Surrogate-model predictions

Fm-3m BaF2(111) on I4/mmm OsAl2(001)
functional: estimated r2SCAN+rVV10
work of separation: 0.83 J/m²

P63/mmc Tm(0001) on Pnma Sr2Si(100)
functional: estimated r2SCAN+rVV10
remark: this method failed a lab check: work of separation
work of separation: 1.3 J/m²

Cu<sub>3</sub>Au(100) (Pm-3m) grown on V<sub>2</sub>GaC(0001) (P6<sub>3</sub>/mmc)
functional: estimated r2SCAN+rVV10
work of separation: 4.54 J/m²

Na(110) (Im-3m) grown on PtSe<sub>2</sub>(0001) (P-3m1)
functional: estimated r2SCAN+rVV10
work of separation: 1.08 J/m²

Cu(110) (Fm-3m) grown on AlNbO<sub>4</sub>(001) (C2/m)
functional: estimated r2SCAN+rVV10
remark: this method failed a lab check: work of separation
work of separation: 0.92 J/m²

Tl(0001) in contact with Al-terminated Ti<sub>2</sub>AlC(0001)
functional: estimated r2SCAN+rVV10
remark: this method has passed no lab check, and failed one on pairs that react
work of separation: 1.14 J/m²

NdOCl(001) (P4/nmm) grown on MgAl<sub>2</sub>O<sub>4</sub>(100) (Fd-3m)
functional: estimated r2SCAN+rVV10
work of separation: 1.51 J/m²

PtAl(111) (P2<sub>1</sub>3) grown on NdB<sub>6</sub>(111) (Pm-3m)
functional: estimated r2SCAN+rVV10
work of separation: 2.42 J/m²

MnBi(10-10) (P6<sub>3</sub>/mmc) grown on YGe(010) (Cmcm)
functional: estimated r2SCAN+rVV10
work of separation: 1.44 J/m²

SiSe<sub>2</sub>(110) (Ibam) grown on SiGe(110) (F-43m)
functional: estimated r2SCAN+rVV10
work of separation: 0.33 J/m²

Pd<sub>2</sub>Si(0001) (P-62m) grown on AlInN<sub>2</sub>(010) (Pmc2<sub>1</sub>) [wurtzite (10-10)]
functional: estimated r2SCAN+rVV10
remark: this method failed a lab check: work of separation
work of separation: 2.73 J/m²

Hf<sub>3</sub>AlN(021) (Cmcm) grown on Mo(110) (Im-3m)
functional: estimated r2SCAN+rVV10
work of separation: 4.71 J/m²

Zr<sub>3</sub>Te(110) (I-4) grown on Nb<sub>3</sub>Te(100) (Pm-3n)
functional: estimated r2SCAN+rVV10
work of separation: 3.63 J/m²

Ti<sub>4</sub>O<sub>5</sub>(001) (I4/m) grown on LaRh(010) (Cmcm)
functional: estimated r2SCAN+rVV10
work of separation: 1.45 J/m²

Cmcm Y3Ge4(001) on Pbam Ru5Si3(010)
functional: estimated r2SCAN+rVV10
work of separation: 3.3 J/m²

Ni<sub>3</sub>N(10-11) (P6<sub>3</sub>22) grown on Y<sub>2</sub>BiO<sub>2</sub>(101) (I4/mmm)
functional: estimated r2SCAN+rVV10
work of separation: 2.39 J/m²

CaZn<sub>2</sub>P<sub>2</sub>(0001) (P-3m1) grown on Pb<sub>3</sub>O<sub>4</sub>(100) (Pbam)
functional: estimated r2SCAN+rVV10
work of separation: 0.75 J/m²

Re(0001) (P6<sub>3</sub>/mmc) grown on Sr<sub>4</sub>P<sub>2</sub>O(101) (I4/mmm)
functional: estimated r2SCAN+rVV10
remark: this method failed a lab check: work of separation
work of separation: 1.89 J/m²

RbLaO<sub>2</sub>(10-14) (R-3m) grown on MoSe<sub>2</sub>(0001) (P6<sub>3</sub>/mmc)
functional: estimated r2SCAN+rVV10
work of separation: 0.43 J/m²

I-43d Y2C3(100) on Fm-3m TaC(100)
functional: estimated r2SCAN+rVV10
work of separation: 1.74 J/m²

ZrSi<sub>2</sub>(001) (Cmcm) grown on Pt(111) (Fm-3m)
functional: estimated r2SCAN+rVV10
work of separation: 4.71 J/m²

P6422 TaSi2(0001) on Pm-3m VTc(111)
functional: estimated r2SCAN+rVV10
work of separation: 4.83 J/m²

MgCu<sub>2</sub>(100) (Fd-3m) grown on VIr<sub>3</sub>(110) (Pm-3m)
functional: estimated r2SCAN+rVV10
work of separation: 3.88 J/m²

ScNi<sub>2</sub>(110) (Fd-3m) grown on PtSb(10-11) (P6<sub>3</sub>/mmc)
functional: estimated r2SCAN+rVV10
work of separation: 3.38 J/m²